Machine-learning estimates, not calculations

1. Pnma NiGe(001) on P-4m2 Si3Ge(110) [diamond structure (100)]: estimated r2SCAN+rVV10 (remark: this method failed a lab check: work of separation) work per unit area to separate the interface into two free surfaces 2.6 J m-2
2. I4/mmm Gd2BiO2(001) on P42/n Zr3Ge(100): estimated r2SCAN+rVV10 work per unit area to separate the interface into two free surfaces 2.91 J m-2
3. I4/mcm Zr2Ni(101) on P63/mmc Zr2N2S(0001): estimated r2SCAN+rVV10 (remark: this method failed a lab check: work of separation) work per unit area to separate the interface into two free surfaces 2.92 J m-2
4. F-43m ScAuSn(100) grown on P4₂/mnm TiO₂(100): estimated r2SCAN+rVV10 work per unit area to separate the interface into two free surfaces 1.7 J m-2
5. F-43m YPtSb(110) grown on Fm-3m Li₂Te(110): estimated r2SCAN+rVV10 work per unit area to separate the interface into two free surfaces 1.03 J m-2
6. R-3m HgIn(01-12) on R-3c NaNO3(10-11): estimated r2SCAN+rVV10 (remark: this method failed a lab check: work of separation) work per unit area to separate the interface into two free surfaces 0.31 J m-2
7. I4/mmm La₂O₂Te(101) grown on R3m Sb₂TeSe₂(0001): estimated r2SCAN+rVV10 work per unit area to separate the interface into two free surfaces 0.41 J m-2
8. Fm-3m ZrO₂(110) grown on I-42d AgGaTe₂(110): estimated r2SCAN+rVV10 work per unit area to separate the interface into two free surfaces 0.81 J m-2
9. I4₁/amd ScVO₄(101) grown on I4/mmm Sr₂TiO₄(001): estimated r2SCAN+rVV10 work per unit area to separate the interface into two free surfaces 1.16 J m-2
10. Pnnm Ti2Se(010) on P4/mmm FePd(101): estimated r2SCAN+rVV10 work per unit area to separate the interface into two free surfaces 2.96 J m-2
11. I4/mmm HfH2(101) on I41/amd Mo2N(100): estimated r2SCAN+rVV10 work per unit area to separate the interface into two free surfaces 3.26 J m-2
12. I-4 Zr₃Te(110) grown on R-3m KErS₂(10-14): estimated r2SCAN+rVV10 (remark: this method failed a lab check: work of separation) work per unit area to separate the interface into two free surfaces 1.38 J m-2
13. P6₃/mmc Zr(0001) grown on Pm-3m ScPd₃(111): estimated r2SCAN+rVV10 work per unit area to separate the interface into two free surfaces 3.92 J m-2
14. R-3 Mo₃Te₄(01-12) grown on Pm-3m NiAl(110): estimated r2SCAN+rVV10 work per unit area to separate the interface into two free surfaces 0.9 J m-2
15. Fd-3m LaRh2(100) on P4/mbm Nb3Si2(100): estimated r2SCAN+rVV10 work per unit area to separate the interface into two free surfaces 4.16 J m-2
16. Ti(0001) on WO2(111) (tugarinovite structure): estimated r2SCAN+rVV10 (remark: this method has passed no lab check, and failed one on pairs that react) reversible work per unit area to separate the interface into two free surfaces 4.1 J m-2
17. P4/mmm CoPt(101) grown on Pm-3m NdCd(111): estimated r2SCAN+rVV10 work per unit area to separate the interface into two free surfaces 3.4 J m-2
18. Au(001) on Sr-ended SrZrO3(101) (orthorhombic perovskite structure): estimated r2SCAN+rVV10 (remark: this method failed a lab check: a work of adhesion's change between two substrates) reversible work per unit area to separate the interface into two free surfaces 0.92 J m-2
19. R-3m RbHoS₂(0001) grown on P-31m SrSb₂O₆(10-11): estimated r2SCAN+rVV10 work per unit area to separate the interface into two free surfaces 0.34 J m-2
20. I4/mcm W₅Si₃(110) grown on Fd-3m NdPt₂(110): estimated r2SCAN+rVV10 work per unit area to separate the interface into two free surfaces 3.72 J m-2
21. I-43m Pd₁₆S₇(110) grown on F-43m SiC(110): estimated r2SCAN+rVV10 (remark: this method failed a lab check: work of separation) work per unit area to separate the interface into two free surfaces 3.07 J m-2
22. Fm-3m Ca(111) grown on C2/m Ti₈Se₃(001): estimated r2SCAN+rVV10 work per unit area to separate the interface into two free surfaces 1.73 J m-2
23. Fm-3m TaN(100) grown on P4/nmm BiOBr(001): estimated r2SCAN+rVV10 (remark: this method failed a lab check: work of separation) work per unit area to separate the interface into two free surfaces 0.63 J m-2
24. Fm-3m NbC(100) on P6/mmm YCu5(0001): estimated r2SCAN+rVV10 work per unit area to separate the interface into two free surfaces 2.51 J m-2